A fitted model's guesses for real and hypothetical materials.

Ga$_2$MnTeO$_8$ (Cmmm)
functional: ML-HSE06
estimated band gap: 2.75 eV

MoSc$_2$N (P4/nmm)
functional: ML-HSE06
estimated band gap: 0.00 eV

Mo$_2$Bi$_3$YS$_{12}$ (P2$_1$/m)
functional: ML-HSE06
estimated band gap: 1.19 eV

AlInMgS$_4$ (I$\bar{4}$)
functional: ML-GW (G0W0@r2SCAN)
estimated band gap: 4.34 eV

Ge$_3$H$_4$ (P2$_1$/m)
functional: ML-HSE06
estimated band gap: 2.15 eV

Ga$_8$As$_7$N (P$\bar{1}$)
functional: ML-HSE06
estimated band gap: 0.32 eV

TaLi$_3$Te$_4$ (P$\bar{4}$3m)
functional: ML-HSE06
estimated band gap: 2.53 eV

Na2MgBe2Sn2Se6 (Cc)
functional: ML-GW (G0W0@r2SCAN)
estimated band gap: 2.36 eV

Ba3Bi2O5Cl2 (I4/mmm)
functional: ML-HSE06
estimated band gap: 2.10 eV

AlCd$_2$AgS$_4$ (P$\bar{6}$m2)
functional: ML-HSE06
estimated band gap: 1.65 eV

SiBiTe$_3$ (Immm)
functional: ML-HSEsol
estimated band gap: 0.83 eV

CaAl2SiN4 (Pc)
functional: ML-HSE06
estimated band gap: 4.89 eV

BNb$_2$O$_5$ (C2/m)
functional: ML-HSE06
estimated band gap: 0.75 eV

RbKPaBr6 (P63/m)
functional: ML-HSE06
estimated band gap: 3.30 eV

ordered RaHf$_{0.25}$Ti$_{0.75}$O$_3$ (I4mm)
functional: ML-HSE06
estimated band gap: 3.58 eV

Ba$_3$B$_6$O$_{13}$Rb$_2$ (Pc)
functional: ML-HSE06
estimated band gap: 5.89 eV

Nb$_8$Mg$_2$Y$_{14}$Te$_5$O$_{35}$ (P$\bar{1}$)
functional: ML-HSE06 with spin-orbit coupling
estimated band gap: 1.36 eV

NpCdLi$_2$F$_8$ (C2)
functional: ML-HSE06
estimated band gap: 4.00 eV

KH$_{21}$C$_{21}$O$_6$ (C2/c)
functional: ML-HSE06
estimated band gap: 3.98 eV

Li4USnS8 (P-1)
functional: ML-HSE06
estimated band gap: 2.04 eV

SnPbCs$_2$Br$_2$Cl$_4$ (P$\bar{1}$)
functional: ML-G0W0 with spin-orbit coupling
estimated band gap: 2.41 eV

Bi$_4$Fe$_8$Gd$_3$SmO$_{24}$ (P$\bar{1}$)
functional: ML-HSE06
remark: 4f levels left out
estimated band gap: 3.13 eV

Hg3ZnSe4 (P-43m)
functional: ML-HSE06
estimated band gap: 0.40 eV

Tl$_6$Be$_3$Si$_2$GeS$_{12}$ (P2/c)
functional: ML-HSE06
estimated band gap: 2.56 eV

C$_2$H$_3$K$_2$O$_5$P (P2$_1$/c)
functional: ML-DD-r2SCANH with spin-orbit coupling
estimated band gap: 9.54 eV

Bi$_{10}$In$_5$Zr$_3$Mg$_4$ (C2/m)
functional: ML-HSE06
estimated band gap: 0.00 eV

MoFe$_3$CrAs$_4$N$_4$ (Imma)
functional: ML-HSE06
estimated band gap: 0.00 eV

C$_7$H$_8$O$_3$ (P$\bar{1}$)
functional: ML-HSE06
estimated band gap: 4.20 eV

Li6Se2S (C2/m)
functional: ML-HSE06
estimated band gap: 3.81 eV

Pb2TiPuO6 (P-1)
functional: ML-HSE06
estimated band gap: 2.56 eV

Sn$_{12}$Ag$_4$Se$_6$S$_3$ (C2/m)
functional: ML-HSE06
estimated band gap: 0.00 eV

NiGeAsS (I212121)
functional: ML-HSE06
estimated band gap: 0.00 eV